Machine-learning estimates, not calculations

In hopping between interstitial positions in 3C-SiC (3+ charge state) was studied in surrogate HSE06, where its migration barrier equals 3.09 eV.